Learned estimates of DFT results (not calculations).

Formula	Space group	Method	Remark	Result
orthorhombic TiV4Li5	Pmma	ML-r²SCAN	-	formation energy 0.13 eV per atom
triclinic K2Sc2ZrTe6	P-1	ML-r²SCAN+rVV10	-	hole mass 0.36 m_e
LaxY1−xScO3 (x = 0.5)–SrSnO3 heterointerface, (001) orientation, at the in-plane lattice constant of AgTa0.75Nb0.25O3	-	an ML model of a dielectric-dependent hybrid + SOC	this method failed a lab check	electron barrier from the first layer into the second -2.55 eV
monoclinic AgPt2S4(001) surface	P2/m	ML-RPBE	-	adsorption energy of O by RPBE 1.92 eV